Properties predicted by machine learning for known or invented materials.

crystal	space group	case	functional	remark	result
ScSnTe3	P-31m	(0001) surface	ML-r2SCAN+rVV10	-	VBM depth below vacuum 5.61 eV
Ni2RuMg3	C2/c	-	ML-r2SCAN	-	ħω_p 3.22 eV
Ba5TiTe3Pd4O23	P2/m	-	ML-r2SCAN	-	static k value 14.3
CeO3	P63/mmc	-	ML-r2SCAN and HSE06	-	static k value 23.4
SrEr3Co7Si7	P4/nmm	-	ML-PBEsol	-	E_form -0.79 eV per atom
Sr3GeO(100) grown on CoCr2O4(110)	-	-	ML-r2SCAN+rVV10 with HSE06 band edges	-	valence band offset ΔE_v (positive if lower in CoCr2O4) 2.22 eV
VNi3(001)/Y2O3(110)	-	-	ML-r2SCAN+rVV10 with HSE06 band edges	this method failed a lab check	n-type barrier height 1.40 eV
Na3BiO4	P2/c	neutral V_O, O-rich limit	ML-r2SCAN+rVV10	-	ΔE_f 2.03 eV